Estimated by a model fitted to DFT

With ML-HSE06, we obtain for the Ga–K complex (Ga_O–K_i) in sinoite (disilicon dinitride oxide) (remark: shallow levels aren't counted) a transition level below conduction band (+2/+1) of 5 eV. With ML-HSE06, we obtain for the Ni–Zr complex (NiHf–ZrHf) in baddeleyite-type hafnia (remark: shallow levels aren't counted) a transition level below conduction band (+1/0) of 5.08 eV. Calculations on the Fe–Ti complex (FeAl–TiAl) in α-aluminum oxide with estimated HSE06 (remark: shallow levels aren't counted) yield a transition level below conduction band (-1/-2) of 1.36 eV. Calculations on the Fe–Mo complex (FeHf–MoHf) in zircon-type hafnium silicate with estimated HSE06 (remark: shallow levels aren't counted) yield a transition level below conduction band (0/-1) of 3.66 eV.